Within ML-DFT (r2SCAN), Cu3Ca on a-HfO2 (remark: a learned potential made the glass; this method failed a lab check) is found to have an effective work function of 3.37 eV.

Within ML-DFT (r2SCAN), V6Ge2P (P-62m) is found to have a shear modulus of 89 GPa.

the YRh5/SiGe(110) metal-semiconductor junction was studied in ML-r2SCAN with HSE06 band edges (remark: this method failed a lab check), where its electron barrier equals 0.75 eV.

The (001) facet of SrLa2Al2O7 (No. 139) was studied in ML-DFT (r2SCAN), where its adsorption energy of OOH by r2SCAN equals 3.82 eV.

Within ML-r2SCAN+rVV10 with HSE06 band edges, an Al(100) [Fm-3m] contact to ZnAl2O4(110) [Fd-3m] (remark: this method failed a lab check) is found to have an electron barrier of 2.00 eV.

Within ML-optB86b-vdW, Zr6AlTe2 (No. 189) is found to have a predicted band gap of 0.00 eV.

Mo4NiRu (No. 123) was studied in ML-DFT (r2SCAN), where its predicted band gap equals 0.00 eV.

Within ML-r2SCAN+rVV10, N2H4Cl2Mg (No. 2) is found to have a mean electron mass of 0.45 m_e.

KTl3Pb8F20 (No. 14) was studied in ML-DFT (r2SCAN), where its electronic permittivity by r2SCAN equals 3.29.

amorphous SiBLiOx (Si:B:Li = 51:40:9) was studied in ML-DFT (r2SCAN) (remark: a learned potential made the glass), where its static dielectric constant equals 4.05.

Within ML-hybrid DFT (HSE06), the (0001) surface of MgFeReS3O3 (P312) (from the bulk band edges) is found to have an ionization energy of 7.17 eV.

Within ML-DFT (r2SCAN), CuMg2O3 (No. 115) is found to have an energy of formation of -2.17 eV/atom.

Within ML-r2SCAN with HSE06 band edges, the Mo2N/ZnS(110) metal-semiconductor junction (remark: this method failed a lab check) is found to have an electron barrier of 1.39 eV.

Within ML-DFT (r2SCAN), Mo2C on N-terminated diamond(001) is found to have an interface energy of 3.71 J/m².

Within ML-r2SCAN+rVV10, CsK2SnTe3 (No. 42) is found to have a bulk modulus of 14.1 GPa.

Pnma SrZnO2(001) on P42/mnm MgF2(101) was studied in ML-r2SCAN+rVV10 with HSE06 band edges, where its valence offset (film less substrate) equals 3.35 eV.